Values estimated by a neural network for real and hypothetical materials (not calculations)

ML-r2SCAN+rVV10 shifted to the HSE06 gap predicts that Li2MgSiSe4 (I-42m) has a refractive index nc at 589 nm of 2.3.